Surrogate-model predictions

monoclinic ZrO2, Ge-on-Zr substitution adjacent to Na on the Zr sublattice; ML-estimated HSE06; binding energy of the 0 complex: 1.07 eV
BN (F-43m), Cr(i) in the +1 charge state, zinc-blende; ML-predicted r2SCAN; diffusion barrier: 1.95 eV